crystal & symmetry & theory & direct absorption at 589 nm [per μm] \\
\hline
CsLaPdO₃ & C2/m, No. 12 & ML-r²SCAN shifted to the HSE06 gap & 0.0 \\